Estimates, from a fitted model

For each compound: ML-estimated band gap [electron volts]; ML-estimated microhardness [HV]; ML-estimated formation enthalpy [eV/atom]; ML-estimated highest phonon frequency [cm^-1]; ML-estimated shear modulus [GPa]
Bi2SbBrO4: 2.39, 188, -1.32, 595, 24.0
EuZn3Co4O12: 0.82, 1134, -1.60, 668, 89
KSb3F10: 5.15, 151, -2.52, 568, 11.7
Li2S4SiSr: 4.34, 299, -1.60, 560, 25.0
Cd0.95Sn0.05S: 2.47, 133, -0.74, 295, 17.1
NdAlTe3: 1.08, 215, -1.16, 303, 19.2
Al0.56Y0.44N: 3.93, 1418, -1.71, 786, 82
Y3Ge5N9O: 3.29, 1503, -1.00, 914, 81